Crystal & Space group & System & Theory & Remark & Result \\
\hline
HfCoPdZn & I-4m2 & - & ML-r²SCAN & - & interband ε2 (1 eV) 27 \\
indium titanate & Pnma & (100) face & ML-r²SCAN & - & filled surface states above valence top 0.6 eV \\
Ca$_9$La$_4$Ga$_8$Au$_3$ & P2$_1$/m & - & ML-r²SCAN & - & permittivity at 633 nm (ε2) 17 \\
Cs3Mg2Sc15Se26 & P1 & at 300 K & ML-r²SCAN & - & median speed (heat carriers) 1.8 km/s \\
Zr4Sc3Ir & P2/m & - & ML-r²SCAN & - & resistivity times mean free path along worst axis 31 ×10⁻¹⁶ Ω m² \\
Nb$_4$Mo$_{11}$O$_{26}$ & C2/c & - & ML-r²SCAN & - & lead of parallel spins over the best other order -124 meV per magnetic atom \\
SrCaAgGe & F-43m & - & ML-r²SCAN & - & daylight through a 10 nm film 27 % \\
In$_6$WO$_{12}$ & R-3 & europium substitutional on indium, at the allowed chemical potentials that minimize its formation energy & ML-r2SCAN with HSE06 band edges & further charges may be stable & formation energy with Fermi level at valence band top (charge +1) -0.5 eV \\
ErRuGa$_3$ & Pm-3m & - & ML-r²SCAN & - & interband ε2 (2 eV) 25 \\
lanthanum tantalate & P-42$_1$m & - & ML-r²SCAN & - & highest longitudinal phonon frequency at gamma 848 cm-1 \\
CaBe$_3$Re$_4$O$_{12}$ & Im-3 & - & ML-r2SCAN+U & - & lead of parallel spins over the best other order -233 meV per magnetic atom \\
Sr14Mg7AlZn3 & P212121 & - & ML-r²SCAN & - & interband ε2 (0.75 eV) 50 \\